Estimated by a model fitted to DFT

{"compound": "P4/mmm TiAl(101) on Pmc21 AlGaN2(100) [wurtzite (11-20)]", "method": "ML-r²SCAN+rVV10", "remark": "this method failed a lab check: work of separation", "work of separation W_sep [J m-2]": 2.69}
{"compound": "Ni₂Si(001) [Pnma] on BaSnF₆(101̄0) [R3̄]", "method": "ML-r²SCAN+rVV10", "remark": "this method failed a lab check: work of separation", "work of separation W_sep [J m-2]": 0.46}
{"compound": "Ni(100) [Fm3̄m] on NbPd₃(101) [I4/mmm]", "method": "ML-r²SCAN+rVV10", "work of separation W_sep [J m-2]": 5.05}
{"compound": "CaZrO₃(001)/RuAl(110) interface", "method": "ML-r²SCAN+rVV10", "remark": "this method failed a lab check: a work of adhesion's change between two substrates", "work of separation W_sep [J m-2]": 1.49}
{"compound": "P-3m1 SnS2(0001) on R-3m AgScO2(11-20)", "method": "ML-r²SCAN+rVV10", "work of separation W_sep [J m-2]": 0.46}
{"compound": "Au(110) [Fm3̄m] on HfGe₂(010) [Cmcm]", "method": "ML-r²SCAN+rVV10", "work of separation W_sep [J m-2]": 2.49}
{"compound": "TaP(103) [I4₁md] on Bi₄Se₃(0001) [R3̄m]", "method": "ML-r²SCAN+rVV10", "work of separation W_sep [J m-2]": 0.72}
{"compound": "NbPd₃(101) [I4/mmm] on FePd(101) [P4/mmm]", "method": "ML-r²SCAN+rVV10", "work of separation W_sep [J m-2]": 3.95}
{"compound": "YPt₂(111) [Fd3̄m] on Li(110) [Im3̄m]", "method": "ML-r²SCAN+rVV10", "work of separation W_sep [J m-2]": 2.56}
{"compound": "Ti₃InN(110) [Pm3̄m] on BN(110) [F4̄3m]", "method": "ML-r²SCAN+rVV10", "remark": "this method failed a lab check: work of separation", "work of separation W_sep [J m-2]": 2.6}
{"compound": "I41/amd Sn(110) on P-62m CaAgP(10-10)", "method": "ML-r²SCAN+rVV10", "remark": "this method failed a lab check: work of separation", "work of separation W_sep [J m-2]": 1.46}
{"compound": "TaNi₃(010) [Pmmn] on BaF₂(110) [Fm3̄m]", "method": "ML-r²SCAN+rVV10", "remark": "this method failed a lab check: work of separation", "work of separation W_sep [J m-2]": 1.22}